Estimated by a model fitted to DFT

ML-estimated r²SCAN+rVV10 gives Cmcm ScGe(001) on P63/mmc Mg(10-10) a work of separation of 1.53 J/m².

ML-estimated r²SCAN+rVV10 gives I-42d AgAlS2(110) on P-3m1 MgCl2(0001) a work of separation of 0.17 J/m².

ML-estimated r²SCAN+rVV10 predicts that a Fm-3m Cu (110)/Pnnm RuSb₂ (110) junction (remark: this method failed a lab check: work of separation) has a work of separation of 2.28 J/m².

ML-estimated r²SCAN+rVV10 predicts that a P4₂/mnm RuO₂ (101)/F-43m TiNiSn (110) junction (remark: this method failed a lab check: work of separation) has a work of separation of 3.35 J/m².

ML-estimated r²SCAN+rVV10 predicts that a Pm-3n Mo₃Ga (111)/Im-3m Nb (110) junction has a work of separation of 4.55 J/m².

ML-estimated r²SCAN+rVV10 gives an Im-3m Nb (110)/I-42d AgGaSe₂ (101) junction (remark: this method failed a lab check: work of separation) a work of separation of 2.52 J/m².

ML-estimated r²SCAN+rVV10 gives a Pbcn FeAl₃Si₂ (001)/I-43m Li₃NbO₄ (100) junction (remark: this method failed a lab check: work of separation) a work of separation of 1.32 J/m².

ML-estimated r²SCAN+rVV10 gives a P6₃/mmc Co (0001)/Fm-3m SrF₂ (111) junction (remark: this method failed a lab check: work of separation) a work of separation of 0.45 J/m².

ML-estimated r²SCAN+rVV10 gives the Pd (001)–TiAl-terminated antiperovskite-structured Ti₃AlN (111) interface (remark: this method has passed no lab check, and failed one on pairs that react) a work of separation of 5.22 J/m².

ML-estimated r²SCAN+rVV10 gives a Pnma Pt₃Ge₂ (100)/P2₁/m NbSe₃ (10-1) junction a work of separation of 1.09 J/m².

ML-estimated r²SCAN+rVV10 predicts that a Pm-3m HfIr₃ (100)/Fddd TiSi₂ (111) junction has a work of separation of 5.33 J/m².

ML-estimated r²SCAN+rVV10 predicts that the Ca (001)–thortveitite-structured Y₂Si₂O₇ (110) interface (remark: this method failed a lab check: a work of adhesion's change between two substrates) has a work of separation of 1 J/m².

ML-estimated r²SCAN+rVV10 predicts that a F-43m ZnS (110)/Pnma SrTa₂O₆ (100) junction has a work of separation of 0.99 J/m².

ML-estimated r²SCAN+rVV10 gives Pm-3m SrTiO3(100) on R-3 CaSnO3(10-14) a work of separation of 1.33 J/m².

ML-estimated r²SCAN+rVV10 gives a Pm-3m SrTiO₃ (100)/F-43m YNiSb (100) junction a work of separation of 1.68 J/m².

ML-estimated r²SCAN+rVV10 gives a R-3m PdCoO₂ (0001)/Im-3m K (111) junction a work of separation of 2.85 J/m².

ML-estimated r²SCAN+rVV10 predicts that a P-6m2 WC (11-20)/I4/mcm Nb₅Ge₃ (110) junction has a work of separation of 4.59 J/m².

ML-estimated r²SCAN+rVV10 predicts that a P6₃/mmc Ru₂B₃ (10-11)/P6/mmm TiB₂ (10-11) junction has a work of separation of 4.7 J/m².

ML-estimated r²SCAN+rVV10 predicts that a P6₃/mmc La (0001)/Im-3m Ra (110) junction has a work of separation of 0.96 J/m².

ML-estimated r²SCAN+rVV10 predicts that a P4/mmm TiAl (001)/Pnma PtSi (011) junction has a work of separation of 3.83 J/m².

ML-estimated r²SCAN+rVV10 gives P-31m Ta2N(10-10) on Fd-3m Gd2Ti2O7(100) (remark: this method failed a lab check: work of separation) a work of separation of 2.34 J/m².

ML-estimated r²SCAN+rVV10 predicts that a Fm-3m ZrB₁₂ (100)/P-62m TaN (10-11) junction has a work of separation of 3.41 J/m².

ML-estimated r²SCAN+rVV10 gives Cmcm Zr3AlN(010) on Pm-3m LaMg(110) a work of separation of 2.36 J/m².

ML-estimated r²SCAN+rVV10 predicts that a Pnma SnS (100)/F-43m AlSb (111)A junction has a work of separation of 0.47 J/m².